Neural-network predictions for possibly hypothetical materials

## F₅SrY in C2/c, oxygen on the fluorine site, in the growth environment that most promotes this defect
ML-r²SCAN with HSE06 band edges results
remark: further charges may be stable
defect formation energy of the +1 charge state for EF at the valence band edge: -0.2 eV

## Bi₃InO₆ in R3̄, lead on the bismuth site, in the growth environment that most promotes this defect
ML-r²SCAN with HSE06 band edges results
remark: further charges may be stable
defect formation energy of the +1 charge state for EF at the valence band edge: -0.3 eV